C₁₀H₈HgO₂Sb₂S₂ in C2/c by ML-r²SCAN+rVV10 shifted to the HSE06 gap -> direct-transition absorption coefficient α(589 nm) 0.0 per μm
ordered Na₁.₅Li₁.₅PaS₄ in I4/mmm by ML-r²SCAN shifted to the HSE06 gap with spin–orbit coupling -> direct-transition absorption coefficient α(589 nm) 0.0 per μm
CrCO3 in R-3c by ML-r²SCAN+U shifted to the HSE06 gap -> direct-transition absorption coefficient α(589 nm) 0.0 per μm
NaRbThS3 in P21/m by ML-r²SCAN shifted to the HSE06 gap -> direct-transition absorption coefficient α(589 nm) 0.0 per μm
C₂H₆ClAuTe in P2₁/c by ML-r²SCAN+rVV10 shifted to the HSE06 gap -> direct-transition absorption coefficient α(589 nm) 0.0 per μm
Dy4YTlS2O14 in P212121 by ML-r²SCAN shifted to the HSE06 gap -> direct-transition absorption coefficient α(589 nm) 0.0 per μm
K₃Ta(BO₃)₂ in C2/m by ML-r²SCAN shifted to the HSE06 gap -> direct-transition absorption coefficient α(589 nm) 0.2 per μm
Na₂MgPo₂ in Ibam by ML-r²SCAN+rVV10 shifted to the HSE06 gap -> direct-transition absorption coefficient α(589 nm) 1.7 per μm
Be₂SiCN₄ in I4̄2m by ML-r²SCAN shifted to the HSE06 gap -> direct-transition absorption coefficient α(589 nm) 0.0 per μm
Cs₂CrInF₆ in R3̄m by ML-r²SCAN+U shifted to the HSE06 gap -> direct-transition absorption coefficient α(589 nm) 0.0 per μm
Ca5Lu2P6 in Pbam by ML-r²SCAN shifted to the HSE06 gap -> direct-transition absorption coefficient α(589 nm) 6.5 per μm
LiAgU₂O₂Te₂ in P4̄m2 by ML-r²SCAN shifted to the HSE06 gap -> direct-transition absorption coefficient α(589 nm) 6.3 per μm
SrNi₃Nb₂O₉ in P3c1 by ML-r²SCAN+U shifted to the HSE06 gap -> direct-transition absorption coefficient α(589 nm) 0.0 per μm
Y₂(CN₂)NBr in Cmmm by ML-r²SCAN shifted to the HSE06 gap -> direct-transition absorption coefficient α(589 nm) 0.0 per μm
Ba₂MgZrS₅ in Cmc2₁ by ML-r²SCAN+rVV10 shifted to the HSE06 gap -> direct-transition absorption coefficient α(589 nm) 0.1 per μm
Ba₂Li₅BiS₆ in C2/m by ML-r²SCAN shifted to the HSE06 gap -> direct-transition absorption coefficient α(589 nm) 0.0 per μm
TlThTe2Br in P21/m by ML-r²SCAN+rVV10 shifted to the HSE06 gap -> direct-transition absorption coefficient α(589 nm) 0.0 per μm
NaPb2NpO6 in P21/c by ML-r²SCAN shifted to the HSE06 gap -> direct-transition absorption coefficient α(589 nm) 0.0 per μm
MnAt₄Pd in I4̄3d by ML-r²SCAN+rVV10 shifted to the HSE06 gap -> direct-transition absorption coefficient α(589 nm) 29.5 per μm
Sr₂Ti₂O₂F₇ in Pca2₁ by ML-r²SCAN shifted to the HSE06 gap -> direct-transition absorption coefficient α(589 nm) 1.5 per μm
KLiPH in P3m1 by ML-r²SCAN+rVV10 shifted to the HSE06 gap -> direct-transition absorption coefficient α(589 nm) 0.0 per μm
Zn4Be3Ti3O12Se in P-43n by ML-r²SCAN shifted to the HSE06 gap -> direct-transition absorption coefficient α(589 nm) 0.0 per μm
K2MnO3 in Cmce by ML-r²SCAN+U shifted to the HSE06 gap -> direct-transition absorption coefficient α(589 nm) 0.0 per μm
YCeBeN₃ in P2₁/m by ML-r²SCAN shifted to the HSE06 gap -> direct-transition absorption coefficient α(589 nm) 2.2 per μm
CaY₂CO₆ in R3 by ML-r²SCAN shifted to the HSE06 gap -> direct-transition absorption coefficient α(589 nm) 0.0 per μm
Rb₂CrH₅ in P4/mmm by ML-r²SCAN shifted to the HSE06 gap -> direct-transition absorption coefficient α(589 nm) 0.0 per μm
Si₄₄H₃₀Bi₄ in P2₁/c by ML-r²SCAN+rVV10 shifted to the HSE06 gap -> direct-transition absorption coefficient α(589 nm) 1.1 per μm
SrAcMnTaO₆ in Pc by ML-r²SCAN+U shifted to the HSE06 gap -> direct-transition absorption coefficient α(589 nm) 0.0 per μm
FePt(CN)₆ in Fm3̄m by ML-r²SCAN shifted to the HSE06 gap -> direct-transition absorption coefficient α(589 nm) 0.0 per μm
K₄Cu₃F₁₈ in C2/c by ML-r²SCAN shifted to the HSE06 gap -> direct-transition absorption coefficient α(589 nm) 1.2 per μm
K2PuBr8 in I4/mmm by ML-r²SCAN+rVV10 shifted to the HSE06 gap -> direct-transition absorption coefficient α(589 nm) 8.8 per μm
NaFe(SeO4)F in C2/c by ML-r²SCAN+U shifted to the HSE06 gap -> direct-transition absorption coefficient α(589 nm) 0.0 per μm